Estimates, from a fitted model

Columns: ML-estimated band-gap energy [eV]; ML-estimated Debye temperature θ_D [K]; ML-estimated melting point T_m [K]; ML-estimated linear thermal expansion coefficient [10⁻⁶/K]; ML-estimated average atomic volume [Å³/atom]
Rb2Zn3Sn2S8 (Aea2, orthorhombic) | 2.81 217 1091 16 26.3
Pt0.9Ge0.1O2 | 1.60 388 1446 5.3 11.00
SrCu3SnSe5 | 1.18 217 1118 13 23.9
Y0.03Na1.2Nb0.97Cl6 | 2.80 179 601 32 26.7
InNaCs2Br6 | 3.53 147 874 35 34.5
BaCsCl3 | 7.68 172 1071 35 35.9
TiNaAsS4 | 1.55 254 859 23 22.0
Ni2Ti3O8 | 2.46 595 1902 10 10.37